Neural-network predictions

Calculations on Mn$_{3}$CrPd$_{12}$ (P4/mmm, no. 123) with ML-r²SCAN yield a plasma energy of 4.30 eV. With ML-r2SCAN+rVV10, we obtain for SrSn$_{6}$GeSe$_{4}$S$_{4}$ (Cmmm, no. 65) a plasma energy of 1.29 eV. Calculations on La3BiN (P4/ncc) with ML-r2SCAN+rVV10 yield a plasma energy of 3.56 eV. Calculations on ZrTi$_{3}$Sb$_{4}$ (R3, no. 146) with ML-r²SCAN yield a plasma energy of 3.02 eV. With ML-r²SCAN, we obtain for Pd6PtAg5 (Immm) a plasma energy of 4.69 eV. Calculations on Zr2As3O (P4mm) with ML-r²SCAN yield a plasma energy of 5.15 eV. With ML-r²SCAN, we obtain for type-I clathrate Ba$_{4}$Zn$_{3}$Si$_{20}$ a plasma energy of 2.11 eV. With ML-r2SCAN+rVV10, we obtain for Ca3RhBi (I4/mcm) a plasma energy of 2.27 eV. With ML-r²SCAN, we obtain for BeCr$_{3}$SnTe$_{5}$ (I$\bar{4}$, no. 82) a plasma energy of 1.32 eV. With ML-r²SCAN, we obtain for SmPdAg$_{2}$ (P4/nmm, no. 129) a plasma energy of 4.51 eV. With ML-r²SCAN, we obtain for PtRh$_{2}$In$_{9}$ (P6/mmm, no. 191) a plasma energy of 3.76 eV. With ML-r²SCAN, we obtain for VNi6Ir6W2 (Imm2) a plasma energy of 3.30 eV. Calculations on Zr3Cu3Al2 (P63/mcm) with ML-r²SCAN yield a plasma energy of 2.41 eV. With ML-r²SCAN, we obtain for Y$_{2}$Pd$_{3}$IrGa$_{4}$ (Cmcm, no. 63) a plasma energy of 4.18 eV. With ML-r²SCAN, we obtain for Ta$_{8}$Mn$_{3}$Zn$_{3}$Ir$_{2}$ (I4mm, no. 107) a plasma energy of 2.59 eV. Calculations on Gd$_{18}$Ti$_{2}$Co$_{3}$Bi$_{7}$ (P$\bar{6}$2m, no. 189) with ML-r2SCAN+rVV10 yield a plasma energy of 1.49 eV. Calculations on La$_{6}$Al$_{2}$Zn$_{4}$As$_{9}$ (Pm, no. 6) with ML-r²SCAN yield a plasma energy of 2.14 eV. Calculations on Dy$_{9}$Y$_{3}$Mg$_{12}$ZnNi$_{3}$Pd$_{8}$ (Pmmm, no. 47) with ML-r²SCAN yield a plasma energy of 2.93 eV. With ML-r²SCAN, we obtain for La$_{5}$Rh$_{2}$Pt (I4/mcm, no. 140) a plasma energy of 2.37 eV. Calculations on Na$_{15}$Y$_{20}$Zn$_{3}$Rh$_{2}$ (P6$_{3}$/mmc, no. 194) with ML-r²SCAN yield a plasma energy of 1.48 eV. With ML-r²SCAN, we obtain for Ca$_{2}$Mg$_{6}$Al$_{21}$CoSn$_{6}$ (Imma, no. 74) a plasma energy of 3.66 eV. With ML-r²SCAN, we obtain for Ba2Ge2Ga3 (C2/m) a plasma energy of 3.05 eV. With ML-r²SCAN, we obtain for Sr$_{2}$IrO$_{4}$ (P$\bar{3}$1m, no. 162) a plasma energy of 1.20 eV. With ML-r²SCAN, we obtain for FeOs$_{3}$Pt$_{4}$ (C2/m, no. 12) a plasma energy of 4.19 eV.